ML estimates for known or invented materials

Ag6MgMo10O33 in P1, interstitial Ag, in the growth that favours it most | ML-r²SCAN with HSE06 band edges (remark: further charges may be stable) | formation energy with Fermi level in mid gap: 0.6 eV
Al$_{3}$Rh in No. 62 | ML-r2SCAN (remark: without LO-TO splitting) | highest zone-center phonon: 410 cm-1
Sn$_{3}$Ga$_{2}$CdO$_{8}$ in No. 81, (111) surface plane, from the bulk band edges | ML-HSE06 | ionization potential: 5.7 eV
Y3As2PO12 in I41/a | ML-r²SCAN, quasi-harmonic to first order | mean linear thermal expansion at 300 K by r2SCAN: 6 10⁻⁶/K